Task: estimate the ML-r2SCAN+rVV10 with HSE06 band edges result for Rh(111) on CaTiO3(100) (orthorhombic perovskite structure).
Answer: n-type Schottky barrier 0.44 eV

Task: estimate the ML-r2SCAN+rVV10 with HSE06 band edges result for Os(0001) on YF3(111) (β-YF3 structure).
Answer: n-type Schottky barrier 4.38 eV

Task: estimate the ML-r2SCAN+rVV10 with HSE06 band edges result for CuAu (101) deposited on Ca-terminated orthorhombic perovskite-structured CaTiO3 (010).
Answer: n-type Schottky barrier 1.47 eV

Task: estimate the ML-r2SCAN+rVV10 with HSE06 band edges result for Sn (100) deposited on fluorite-structured CaF2 (110).
Answer: n-type Schottky barrier 4.35 eV

Q: What does ML-r2SCAN+rVV10 with HSE06 band edges give for Ag(001) on Mg2SiO4(100) (olivine structure)?
A: The n-type Schottky barrier is 3.52 eV.

Q: What does ML-r2SCAN+rVV10 with HSE06 band edges give for NiAl (110) deposited on thortveitite-structured Sc2Si2O7 (110)?
A: The n-type Schottky barrier is 1.79 eV.

Q: What does ML-r2SCAN+rVV10 with HSE06 band edges give for Bi (0001) deposited on K2NiF4-structured Sr2TiO4 (001)?
A: The n-type Schottky barrier is 2.09 eV.

Task: estimate the ML-r2SCAN+rVV10 with HSE06 band edges result for CuZn (110) deposited on lithium niobate-structured LiNbO3 (11−20).
Answer: n-type Schottky barrier 0.75 eV

Q: What does ML-r2SCAN+rVV10 with HSE06 band edges give for Cd(0001) on ZnTiO3(10−14) (ilmenite structure)?
A: The n-type Schottky barrier is 0.87 eV.

Q: What does ML-r2SCAN+rVV10 with HSE06 band edges give for Pd (001) deposited on fluorite-structured ThO2 (111)?
A: The n-type Schottky barrier is 3.06 eV.

Q: What does ML-r2SCAN+rVV10 with HSE06 band edges give for Al (111) deposited on β-NaFeO2-structured LiGaO2 (010)?
A: The n-type Schottky barrier is 0.85 eV.

Task: estimate the ML-r2SCAN+rVV10 with HSE06 band edges result for CuAu (101) deposited on delafossite-structured CuAlO2 (01−12).
Answer: n-type Schottky barrier 1.82 eV

Task: estimate the ML-r2SCAN+rVV10 with HSE06 band edges result for Hf(0001) on SrSnO3(001) (orthorhombic perovskite structure).
Answer: n-type Schottky barrier -0.24 eV

Q: What does ML-r2SCAN+rVV10 with HSE06 band edges give for Au(111) on LaPO4(001) (monazite structure)?
A: The n-type Schottky barrier is 4.02 eV.

Q: What does ML-r2SCAN+rVV10 with HSE06 band edges give for CoAl (110) deposited on X2 oxyorthosilicate-structured Y2SiO5 (001)?
A: The n-type Schottky barrier is 3.15 eV.

Task: estimate the ML-r2SCAN+rVV10 with HSE06 band edges result for Pt (001) deposited on monazite-structured LaPO4 (001).
Answer: n-type Schottky barrier 4.17 eV